Estimated by a model fitted to DFT

Q: What does ML-HSE06 give for a K dopant on an In site neighboring a Mg dopant on an In site in bixbyite indium(III) oxide (space group No. 206)?
A: The binding energy E_b for K_In• + Mg_In× -> (K_In-Mg_In)• (> 0 is attractive) is 1.45 eV.

Q: What does ML-HSE06 give for Sb on Ge's site next to interstitial C in diamond-cubic Ge (space group Fd-3m)?
A: The binding energy E_b for Sb_Ge• + Cᵢ′ -> (Sb_Ge-Cᵢ)× (> 0 is attractive) is 0.48 eV.